These notes report only estimates from a machine-learned model of what the named methods would give, not calculations or measurements. Some random noise has been added.

The surrogate r2SCAN+rVV10 functional places the relaxed work of separation for the Ag(001)/Ta-ended TaN(0001) (ε-TaN structure) junction incorporating F at 0.87 monolayer coverage (remark: this method has passed no lab check, and failed one on pairs that react) at 0.43 J/m².
If surrogate r2SCAN+rVV10 is used for the Cu(001)-on-V-ended 211 MAX-type V2AlC(0001) interface carrying F at 0.88 monolayer coverage (remark: this method has passed no lab check, and failed one on pairs that react), the resulting relaxed film-substrate work of separation is about 0.4 J/m².
Surrogate r2SCAN+rVV10 relaxed work of adhesion for OsB2(110) (ruthenium diboride structure) covered first with 5.2 atoms of F per square nanometre and then with Bi(0001) (remark: this method has passed no lab check, and failed one on pairs that react): 0.8 J/m².
For the Sn(100)/TaN(110) (rock salt structure) interface with B at a dose of 6.1e14 cm^-2 (remark: this method has passed no lab check, and failed one on pairs that react), the surrogate r2SCAN+rVV10 work of adhesion (energy per area to part the interface into relaxed surfaces, leaving the impurity where the energy is lower) is about 1.3 J/m².
For W(110) on β-YF3-type YF3(001) with 4.6 Cr atoms per square nanometre where the two meet (remark: not checked against measurements), we find the surrogate r2SCAN interfacial work of separation (both surfaces relaxed, impurity retained by the one that binds it more strongly) to be 1.4 J/m².
We consider the W(110)-on-orthorhombic perovskite-type LaScO3(100) interface carrying Cl at 1.00 monolayer coverage (remark: this method failed a lab check: a work of adhesion's change between two substrates), for which the surrogate r2SCAN+rVV10 relaxed work of separation is 1.2 J/m2.
